# Predictions of a model fitted to DFT for possibly hypothetical materials (not calculations)

Calculations on Y11P2Pd2Se3S5 (space group P-6m2) with ML-DFT-r2SCAN yield a formation enthalpy of -2.0 eV/atom. With ML-DFT-r2SCAN, we obtain for Ru and Sm on each other's sites in Sm4Ru3Co2 (space group Pnma) (charge: 0) an E_f (close antisite pair) of 2.7 eV.